Within ML-HSE06, TlH2SeCl (#51) is found to have an estimated band-gap energy of 3.1 eV. RbF3 (#166) was studied in ML-HSE06+D3, where its estimated band-gap energy equals 4.4 eV. Within ML-DD-r²SCANH with spin-orbit coupling, Hf3O3N2 (#63) is found to have an estimated band-gap energy of 5.2 eV. Within ML-HSE06, Ca5K2S2 (#164) is found to have an estimated band-gap energy of 0.0 eV. WZr3N6 (#36) was studied in an ML model of an optimally tuned hybrid with spin-orbit coupling, where its estimated band-gap energy equals 2.6 eV. Within ML-HSE06, La2TeO6 (#174) is found to have an estimated band-gap energy of 4.8 eV. Within ML-evGW0, Al2Se2IBr (#146) is found to have an estimated band-gap energy of 5.0 eV. AuGd2Br3 (#2) was studied in ML-HSE06, where its estimated band-gap energy equals 0.6 eV. Within ML-HSE06, Pb3Zr5S (#193) is found to have an estimated band-gap energy of 0.0 eV. BaMg2Cd2Te5 (P-4m2) was studied in ML-DD-r²SCANH with spin-orbit coupling, where its estimated band-gap energy equals 2.3 eV. Within ML-HSE06, IrNb2Se6 (#12) is found to have an estimated band-gap energy of 0.0 eV. Within ML-HSE06, Cu4MnS4 (P-43m) is found to have an estimated band-gap energy of 0.0 eV. Within ML-HSE06, Sn2Hg6W16Se33S3 (P2) is found to have an estimated band-gap energy of 1.0 eV. Within ML-HSE06, La4PSe2S (#10) is found to have an estimated band-gap energy of 0.0 eV. Within ML-GW (G0W0@r²SCAN), Sr2CdBeAs4 (#82) is found to have an estimated band-gap energy of 1.0 eV. Within ML-HSE06, PrEuGaSiNi2 (I-4m2) (remark: 4f levels left out) is found to have an estimated band-gap energy of 0.0 eV. Within ML-GW (G0W0@r²SCAN), SrZr(PO4)2 (C2/m) is found to have an estimated band-gap energy of 7.5 eV. CaAg2SiTe2Se2 (Fmm2) was studied in ML-HSE06, where its estimated band-gap energy equals 1.3 eV. AlY4Se3 (#221) was studied in ML-HSE06, where its estimated band-gap energy equals 0.0 eV. NbScRa2O6 (#225) was studied in ML-PBE0, where its estimated band-gap energy equals 5.1 eV. Cd8Zn4K3Cs9F36 (#2) was studied in ML-HSE06, where its estimated band-gap energy equals 5.5 eV. Within ML-HSE06, NiZnAsPO7 (#2) is found to have an estimated band-gap energy of 4.7 eV. SnAl2Rb2S6 (#12) was studied in ML-HSE06, where its estimated band-gap energy equals 2.8 eV. Al4La2Ba6O15 (#113) was studied in ML-HSE06, where its estimated band-gap energy equals 5.3 eV. AlCsSeS (#14) was studied in ML-HSE06+D3, where its estimated band-gap energy equals 4.2 eV. AlHf8Te6 (#59) was studied in ML-HSE06, where its estimated band-gap energy equals 0.0 eV. TaPaBaO6 (#163) was studied in ML-HSE06, where its estimated band-gap energy equals 5.4 eV. Li2ZnSiO4 (Pc) was studied in ML-GW (G0W0@r²SCAN), where its estimated band-gap energy equals 7.3 eV. ZrAg3TeI5 (#8) was studied in ML-HSE06, where its estimated band-gap energy equals 1.9 eV. MnCaSnS3 (#63) was studied in ML-HSE06, where its estimated band-gap energy equals 2.1 eV. SnN2Rb4F2 (#12) was studied in ML-HSE06, where its estimated band-gap energy equals 1.9 eV. Within ML-HSE06, PtSrGeO5 (#15) is found to have an estimated band-gap energy of 1.8 eV.